compound & symmetry & system & theory & remark & result \\
\hline
MoCa3O6 & C2/m, No. 12 & - & ML-r²SCAN & - & static relative permittivity 27.2 \\
ordered SiTe0.5S1.5 & P21/c, No. 14 & - & ML-r2SCAN+rVV10 & - & predicted energy gap 2.34 eV \\
Ir3Lu on amorphous SiO2 & - & - & ML-r²SCAN & a learned potential made the glass & unrelaxed Wad 1.59 J m⁻² \\
RbTmS2(0001) (R-3m) on Ni(110) (Fm-3m) & - & - & ML-r2SCAN+rVV10 & this method failed a lab check & work of separation 0.44 J m⁻² \\
SrPdO3 & P21/c, No. 14 & (11-2) surface, from the bulk band edges & ML-r²SCAN & - & ionisation energy 5.83 eV \\
Cr(110)/monolayer GaTe junction & - & - & ML-r2SCAN+rVV10 with HSE06 band edges & this method failed a lab check & Schottky barrier height for electrons 0.63 eV \\
Li(110) in contact with NiSi2(111) & - & - & ML-r2SCAN+rVV10 & this method failed a lab check & work of separation 2.19 J m⁻² \\
PdLaGe & P-6m2, No. 187 & - & ML-r²SCAN & - & predicted energy gap 0.00 eV \\
Ti(0001) in contact with Sn-terminated CaSnO3(010) & - & - & ML-r2SCAN+rVV10 with HSE06 band edges & - & Schottky barrier height for electrons 0.56 eV \\
InVO4 & Cmcm & Sn on In's site & ML-r2SCAN with HSE06 band edges & further charges may be stable & E(+1/0) - E_VBM 3.85 eV \\
Pb(001) in contact with Na2O(111) & - & - & ML-r2SCAN+rVV10 & this method failed a lab check & work of separation 0.35 J m⁻² \\
a-AsSeS (atomic ratio As:Se:S = 25:52:23) & - & - & ML-r2SCAN+D3 & a learned potential made the glass & energy of formation 0.01 eV/atom \\
Zr2Ti3C4 & C2/m, No. 12 & - & ML-GGA-PBEsol & - & predicted energy gap 0.00 eV \\
AgPtSbS2 & Cmc21, No. 36 & - & ML-HSE & - & predicted energy gap 0.54 eV \\
Al2Sc2LaCa & Cm, No. 8 & - & ML-r²SCAN & - & elastic shear modulus 30.1 GPa \\
amorphous Ta0.9Nd0.1O2.4 gate dielectric on SiGe & - & - & ML-r2SCAN with hybrid band edges & a learned potential made the glass; this method failed a lab check; 4f levels left out & electron tunneling barrier 1.08 eV \\
BaAuSb3 & I4mm & (100) surface & ML-r²SCAN & - & work function 3.78 eV \\
Pr4RuAg & F-43m & - & ML-r²SCAN & - & Drude plasma frequency 1.45 eV \\
Ge3MoSe6 & P2/c & - & ML-r2SCAN+rVV10 & - & predicted energy gap 0.00 eV \\
Ba3Ta2Se4O4 & P-1, No. 2 & - & ML-r²SCAN & - & average electron effective mass 1.09 m_0 \\
monolayer α-In2Se3 (octahedral In down) on VN(100) & - & - & ML-r2SCAN+rVV10 with HSE06 band edges & this method failed a lab check & Schottky barrier height for electrons -0.50 eV \\
CoPtGe & Pnma, No. 62 & (100) surface & ML-r²SCAN & - & surface energy per unit area 1.25 J m⁻² \\
Al3LiP2Se2 & P-4m2, No. 115 & - & ML-r²SCAN & - & static relative permittivity 8.0 \\
a-Si–Y–Ti–O–N (22.7 at.% Si, 11.7 at.% Y, 3.4 at.% Ti, 46.6 at.% O and 15.5 at.% N) & - & - & ML-HSE & a learned potential made the glass & predicted band gap (tail states included) 3.63 eV \\